Surrogate-model predictions

I4/mmm TiGa3(101) on P63/mmc Ho(0001)
functional: ML-r²SCAN+rVV10
work of separation (WoS): 3.15 J/m^2